Machine-learning estimates, not calculations

ferroelectric orthorhombic HfO2, calcium–carbon defect pair (CaHf–CO); surrogate HSE06 hybrid DFT (remark: shallow levels aren't counted); (4+/2+) CTL above the VBM 2.91 eV
4H-SiC, sodium–carbon defect pair (Na_{i}–C_{i}); ML-predicted HSE06 hybrid DFT (remark: shallow levels aren't counted); (3+/2+) CTL above the VBM 0.32 eV
beta-Ga2O3 (space group C2/m), interstitial Cu next to interstitial H; ML-estimated HSE06 hybrid DFT (remark: shallow levels aren't counted); (2+/0) CTL above the VBM 3.6 eV
α-quartz SiO2 (space group P3_221), oxygen–cadmium defect pair (O_{i}–Cd_{Si}); ML-HSE06 hybrid DFT (remark: shallow levels aren't counted); (2+/+) CTL above the VBM 0.18 eV
m-ZrO2, chlorine–barium defect pair (ClO–BaZr); surrogate HSE06 hybrid DFT (remark: shallow levels aren't counted); (4+/3+) CTL above the VBM 0.19 eV
ordered Hf0.5Zr0.5O2 (space group Pc), silicon–cadmium defect pair (SiHf–CdHf), ordered alloy; ML-estimated HSE06 hybrid DFT (remark: shallow levels aren't counted); (0/-) CTL above the VBM 1.2 eV
GaN, lithium–gallium defect pair (LiGa–GaN); surrogate HSE06 hybrid DFT (remark: shallow levels aren't counted); (0/-) CTL above the VBM 2.6 eV
C (space group Fd-3m), sulfur–iron defect pair (SC–FeC); ML-predicted HSE06 hybrid DFT (remark: shallow levels aren't counted); (0/-) CTL above the VBM 4.63 eV
Si, silicon–palladium defect pair (Si_{i}–Pd_{Si}); surrogate HSE06 hybrid DFT (remark: shallow levels aren't counted); (2+/+) CTL above the VBM 0.15 eV
theta-Al2O3, vacancy–potassium defect pair (VO–KAl); surrogate HSE06 hybrid DFT (remark: shallow levels aren't counted); (0/2-) CTL above the VBM 4.94 eV